Estimated by a model fitted to DFT

1. monoclinic gallium oxide, pair made of Ta substituting for Ga and Se substituting for O: surrogate HSE06 association energy (energy cost of separating the pair) for Se(O) (q = 0) + Ta(Ga) (q = +2) → (Se(O)-Ta(Ga)) (q = +2) -0.22 eV
2. sinoite (disilicon dinitride oxide), pair made of an interstitial Cr atom and Cl substituting for N: ML-estimated HSE06 association energy (energy cost of separating the pair) for Cl(N) (q = -1) + Cr(i) (q = 0) → (Cl(N)-Cr(i)) (q = -1) 1.51 eV
3. diamond-cubic Ge in Fd-3m, Hf on Ge's site next to Si on Ge's site: ML-HSE06 association energy (energy cost of separating the pair) for neutral pair from neutral constituents 0.02 eV
4. alpha-quartz silica in #154, pair made of an interstitial Na atom and Se substituting for O: ML-predicted HSE06 association energy (energy cost of separating the pair) for Se(O) (q = 0) + Na(i) (q = -1) → (Se(O)-Na(i)) (q = -1) 1.22 eV
5. zinc blende Si0.5Ge0.5 in #216, pair made of an interstitial vanadium atom and Sr substituting for Ge, alloy with ordered site occupancy: ML-estimated HSE06 association energy (energy cost of separating the pair) for Sr(Ge) (q = -1) + vanadium(i) (q = +1) → (Sr(Ge)-vanadium(i)) (q = 0) 1.44 eV
6. monoclinic HfO2 in P21/c, interstitial Cu next to interstitial H: ML-predicted HSE06 association energy (energy cost of separating the pair) for Cu(i) (q = +1) + H(i) (q = +1) → (Cu(i)-H(i)) (q = +2) 0.02 eV
7. cubic diamond (carbon), pair made of a C interstitial and a K substitutional: ML-estimated HSE06 association energy (energy cost of separating the pair) for K(C) (q = 0) + C(i) (q = 0) → (K(C)-C(i)) (q = 0) 5.22 eV
8. zinc-blende ZnS in F-43m, Sn on Zn's site next to interstitial vanadium (V, which isn't a vacancy): ML-predicted HSE06 association energy (energy cost of separating the pair) for Sn(Zn) (q = 0) + vanadium(i) (q = 0) → (Sn(Zn)-vanadium(i)) (q = 0) 0.97 eV
9. BN in F-43m, C on N's site next to Cu on B's site: estimated HSE06 association energy (energy cost of separating the pair) for C(N) (q = -1) + Cu(B) (q = -1) → (C(N)-Cu(B)) (q = -2) -0.66 eV
10. 2H-tungsten diselenide, pair made of S substituting for Se and F substituting for Se: estimated HSE06 association energy (energy cost of separating the pair) for Fermi level in the middle of the gap 0.13 eV
11. bixbyite In2O3 in Ia-3, Y on In's site next to interstitial F: ML-estimated HSE06 association energy (energy cost of separating the pair) for Y(In) (q = 0) + F(i) (q = +1) → (Y(In)-F(i)) (q = +1) 0.4 eV
12. diamond cubic silicon in #227, pair made of a Sb substitutional and a F substitutional: estimated HSE06 association energy (energy cost of separating the pair) for F(Si) (q = 0) + Sb(Si) (q = +1) → (F(Si)-Sb(Si)) (q = +1) 1.13 eV
13. wurtzite aluminum nitride, pair made of a N interstitial and C substituting for N: ML-HSE06 association energy (energy cost of separating the pair) for C(N) (q = -1) + N(i) (q = 0) → (C(N)-N(i)) (q = -1) 0.85 eV
14. 3C-silicon carbide in #216, pair made of an interstitial Fe atom and P substituting for C: surrogate HSE06 association energy (energy cost of separating the pair) for P(C) (q = +1) + Fe(i) (q = 0) → (P(C)-Fe(i)) (q = +1) 0.12 eV
15. magnesium oxide in #225, pair made of an interstitial H atom and an interstitial Cr atom: surrogate HSE06 association energy (energy cost of separating the pair) for neutral pair from neutral constituents 2.31 eV
16. β-Si3N4 in P63/m, Si on N's site next to interstitial vanadium (V, which isn't a vacancy): estimated HSE06 association energy (energy cost of separating the pair) for Fermi level at the conduction band minimum 0.67 eV
17. ceria (CeO2) in #225, oxygen divacancy: ML-predicted HSE06 association energy (energy cost of separating the pair) for V(O) (q = +1) + V(O) (q = +2) → (V(O)-V(O)) (q = +3) -0.15 eV
18. tetragonal rutile tin dioxide, pair made of N substituting for O and Br substituting for O: estimated HSE06 association energy (energy cost of separating the pair) for Fermi level at the conduction band minimum 0.77 eV
19. InGaZnO4 in P2/m, Fe on Zn's site next to Y on Zn's site, an ordered alloy: surrogate HSE06 association energy (energy cost of separating the pair) for Fe(Zn) (q = 0) + Y(Zn) (q = +1) → (Fe(Zn)-Y(Zn)) (q = +1) 0.17 eV
20. antiferrodistortive strontium titanate, pair made of Mg substituting for Sr and Ga substituting for Ti: estimated HSE06 association energy (energy cost of separating the pair) for Fermi level at the host's own trapped hole's level 0.15 eV
21. zinc-blende InP in F-43m, Al on In's site next to Ga on P's site: ML-predicted HSE06 association energy (energy cost of separating the pair) for Al(In) (q = 0) + Ga(P) (q = +4) → (Al(In)-Ga(P)) (q = +4) 0.23 eV
22. wurtzite ZnO in P63mc, interstitial F next to interstitial Zn: estimated HSE06 association energy (energy cost of separating the pair) for F(i) (q = -1) + Zn(i) (q = +2) → (F(i)-Zn(i)) (q = +1) 1.45 eV
23. zinc blende gallium arsenide, pair made of W substituting for Ga and Sn substituting for Ga: ML-estimated HSE06 association energy (energy cost of separating the pair) for Sn(Ga) (q = +1) + W(Ga) (q = +2) → (Sn(Ga)-W(Ga)) (q = +3) -0.53 eV
24. HfZrO4 in Pc, Se on O's site next to a vacancy of Zr, an ordered alloy: surrogate HSE06 association energy (energy cost of separating the pair) for neutral pair from neutral constituents 5.52 eV
25. hafnium silicate in #141, pair made of an interstitial Na atom and Mo substituting for Hf: ML-HSE06 association energy (energy cost of separating the pair) for Fermi level at the conduction band minimum 0.51 eV
26. 2H-tungsten disulfide in #194, pair made of Se substituting for S and Be substituting for W: ML-predicted HSE06 association energy (energy cost of separating the pair) for neutral pair from neutral constituents 0.28 eV
27. wurtzite GaN in P63mc, C on N's site next to interstitial Cu: ML-predicted HSE06 association energy (energy cost of separating the pair) for neutral pair from neutral constituents 3.46 eV
28. rutile titanium dioxide in #136, pair made of Si substituting for Ti and Re substituting for Ti: ML-HSE06 association energy (energy cost of separating the pair) for Re(Ti) (q = +3) + Si(Ti) (q = +1) → (Re(Ti)-Si(Ti)) (q = +4) 0 eV
29. rhombohedral perovskite lanthanum aluminate, pair made of P substituting for La and Na substituting for Al: ML-estimated HSE06 association energy (energy cost of separating the pair) for Na(Al) (q = -2) + P(La) (q = -2) → (Na(Al)-P(La)) (q = -4) 0.04 eV
30. A-type lanthanum oxide, pair made of Ga substituting for La and Al substituting for La: surrogate HSE06 association energy (energy cost of separating the pair) for Al(La) (q = 0) + Ga(La) (q = 0) → (Al(La)-Ga(La)) (q = 0) 0.26 eV
31. 2H-MoS2 in P63/mmc, interstitial Cr next to interstitial Na: estimated HSE06 association energy (energy cost of separating the pair) for Cr(i) (q = +1) + Na(i) (q = +1) → (Cr(i)-Na(i)) (q = +2) -0.29 eV
32. baddeleyite (zirconia), pair made of Mo substituting for Zr and As substituting for Zr: estimated HSE06 association energy (energy cost of separating the pair) for As(Zr) (q = -3) + Mo(Zr) (q = -1) → (As(Zr)-Mo(Zr)) (q = -4) -0.21 eV